Estimates for ideal, clean interfaces

I4/mcm Mo2B(101) on P6/mmm LaCu2(0001) / ML-predicted r2SCAN+rVV10 / work of separation: 3.9 J/m²